Properties predicted by machine learning for possibly hypothetical materials (not first-principles results):

According to ML-r2SCAN meta-GGA, NbW7 (Im-3m) (remark: without LO-TO splitting) has a highest optical phonon frequency at Γ of 247 cm⁻¹. According to ML-r2SCAN meta-GGA, Zr3C (R-3m, no. 166) has a ρ(300 K) of 63 μΩ cm.